Machine-learning estimates, not calculations

MoS2 (space group P63/mmc), diffusing Lu interstitials, q = +3, bulk 2H by ML-estimated r2SCAN -> migration barrier 1.45 eV
θ-Al2O3, interstitial F atom [+1] by estimated r2SCAN -> hopping barrier for long-range diffusion 1.21 eV
CaF2, Hf_i in charge state +4, fluorite-type by ML-predicted r2SCAN -> rate-limiting migration barrier 2.97 eV
zinc-blende GaSb, Zr_Ga–V_Ga pair in charge state +1 by ML-predicted HSE06 -> hopping barrier for long-range diffusion 2.08 eV
GeO2 (space group P3121), interstitial Mo diffusion, α-quartz, charge +1 by ML-estimated r2SCAN -> hopping barrier for long-range diffusion 0.85 eV
zinc-blende GaP, Hf interstitial, q = 0 by surrogate HSE06 -> energy barrier for diffusion (excluding formation) 1.54 eV
BN, diffusing Au interstitials in charge state +1, zinc-blende by ML-estimated r2SCAN -> energy barrier for diffusion (excluding formation) 1.27 eV
BAs, Ru interstitial [0], zinc-blende by ML-HSE06 -> activation energy for migration 1.85 eV
HfZrO4, -2 state of the interstitial Si atom, ordered ferroelectric by ML-predicted HSE06 -> migration barrier 1 eV
Ta (space group Im-3m), P_Ta with a neighbouring V_Ta, bcc by ML-predicted r2SCAN -> migration barrier 1.09 eV
In2O3 (space group Ia-3), diffusing Sr interstitials in charge state +2, bixbyite by ML-HSE06 -> rate-limiting migration barrier 1.73 eV
GaAs (space group F-43m), F migration by the vacancy mechanism, zinc-blende, on As's site, paired with a vacancy of As, charge +3 by ML-predicted r2SCAN -> migration barrier 2.2 eV
ZnTe (space group F-43m), +2 state of Mn interstitial, zinc-blende by surrogate r2SCAN -> diffusion barrier 0.62 eV
diamond, interstitial O atoms [0] by estimated r2SCAN -> rate-limiting migration barrier 3.51 eV
wurtzite GaN, N-site Cl with an adjacent N vacancy [+3] by surrogate r2SCAN -> hopping barrier for long-range diffusion 3.95 eV
zinc-blende ZnS, N on the S site paired with a S vacancy in charge state +1 by ML-estimated r2SCAN -> migration barrier 2.02 eV